Estimated by a model fitted to DFT

ML-r²SCAN+rVV10 predicts that hexagonal ZrTe(10-10) covered by orthorhombic CuSe2(101) has an interface separation energy of 0.34 J m⁻².

ML-r²SCAN+rVV10 predicts that SiC(111)B (F-43m) covered by hexagonal ZrNi3(0001) (remark: this method failed a lab check: work of separation) has an interface separation energy of 4.57 J m⁻².

ML-r²SCAN+rVV10 gives Fm-3m BaF2(110) on Pa-3 SrN2O6(110) an interface separation energy of 0.51 J m⁻².

ML-r²SCAN+rVV10 gives Pm-3m Ba3SnO(110) on P4mm PbTiO3(100) (remark: this method failed a lab check: work of separation) an interface separation energy of 1 J m⁻².

ML-r²SCAN+rVV10 predicts that Fd-3m Ti2C(100) on Pm-3m KMnF3(100) (remark: this method failed a lab check: work of separation) has an interface separation energy of 2.66 J m⁻².

ML-r²SCAN+rVV10 predicts that orthorhombic ZrTe5(010) covered by cubic VH2(111) has an interface separation energy of 0.51 J m⁻².

ML-r²SCAN+rVV10 gives trigonal CaSb2O6(10-11) covered by monoclinic MoTe2(001) (remark: this method failed a lab check: work of separation) an interface separation energy of 0.31 J m⁻².

ML-r²SCAN+rVV10 predicts that Mg(0001) on ZrC(110) (rock salt structure) (remark: this method has passed no lab check, and failed one on pairs that react) has a work of interfacial separation per unit area of 2.72 J m⁻².

ML-r²SCAN+rVV10 gives tetragonal BaO2(001) covered by hexagonal TiSe(10-10) (remark: this method failed a lab check: work of separation) an interface separation energy of 0.46 J m⁻².

ML-r²SCAN+rVV10 gives rhombohedral SnSb2Te4(0001) covered by hexagonal Os(0001) (remark: this method failed a lab check: work of separation) an interface separation energy of 1.93 J m⁻².

ML-r²SCAN+rVV10 gives cubic Mg2Ge(111) covered by orthorhombic Nb2B3(010) (remark: this method failed a lab check: work of separation) an interface separation energy of 2.1 J m⁻².

ML-r²SCAN+rVV10 predicts that CoSi2(111) with a Sr(001) overlayer (remark: this method has passed no lab check, and failed one on pairs that react) has a work of interfacial separation per unit area of 2.04 J m⁻².

ML-r²SCAN+rVV10 gives rhombohedral CdCN2(11-20) covered by tetragonal Sn(110) (remark: this method failed a lab check: work of separation) an interface separation energy of 0.68 J m⁻².

ML-r²SCAN+rVV10 gives cubic Na(111) covered by hexagonal AlTi4N3(0001) an interface separation energy of 1.49 J m⁻².

ML-r²SCAN+rVV10 gives P-3m1 HfTe2(0001) on Fm-3m KH(110) (remark: this method failed a lab check: work of separation) an interface separation energy of 0.3 J m⁻².

ML-r²SCAN+rVV10 predicts that cubic Ir2P(111) covered by W(111) (Im-3m) has an interface separation energy of 4.49 J m⁻².